* Sc3FeH (Imma): ML-r²SCAN resistivity–mean free path product (ρλ) 31 ×10⁻¹⁶ Ω m²
* tetragonal La2Pd6Au (P42/mnm): ML-r²SCAN imaginary part of the interband dielectric function at 1.25 eV 23
* monoclinic SrZnNiMoO6 (C2/m): ML-r²SCAN sum of IR intensities 8327 km/mol
* monoclinic La2YMg2Co3N6 (C2): ML-r²SCAN electrical resistivity times electron mean free path (ρ·λ) for transport along the best axis 51 ×10⁻¹⁶ Ω m²